Rough figures, taken from calculations and perturbed at random.

Within the approximate r²SCAN with HSE06 band edges approximation, the p-SBH for the SiGe(100)/dysprosium interface (remark: 4f levels left out) takes the value 0.69 eV.
The table lists the approximate r²SCAN with HSE06 band edges p-SBH for the silicon(100)/Ir₂Si interface, with Ge segregated at the interface (remark: this method failed its lab check) as about 0.86 eV.
Approximate r²SCAN+rVV10 with HSE06 band edges predicts the p-SBH for Pm3̄m ErMg(110)/P3̄m1 zirconium diselenide (0001) (remark: this method failed a lab check: a barrier's change between two metals on one substrate; 4f levels left out) to be 1.02 eV.
Next is a crystalline Al₃Ag/a-ZrO₂ stack (remark: a learned potential made the glass; doubtful), where approximate r²SCAN with HSE06 band edges puts the p-SBH at 4.3 eV.
The approximate r²SCAN with HSE06 band edges number for the p-SBH of the β-Ga₂O₃(100)/Hf₂Ni interface (remark: this method failed its lab check) is 4.2 eV.
The valence band offset (barrier for holes) that approximate r²SCAN with hybrid band edges assigns to amorphous Nb0.6La0.4O2.1 on GaN (remark: a learned potential made the glass) is about 0.9 eV.
In approximate r²SCAN+rVV10 with HSE06 band edges, the p-SBH associated with P4₂/mnm molybdenum dioxide (100)/Pnma neodymium scandate (001) (remark: this method failed a lab check: a barrier's change between two metals on one substrate; 4f levels left out) is about 2.6 eV.
In the approximate r²SCAN with HSE06 band edges description of MoPt2Si3 on SiGe(001) (remark: this method failed its lab check), the p-SBH is 0.33 eV.
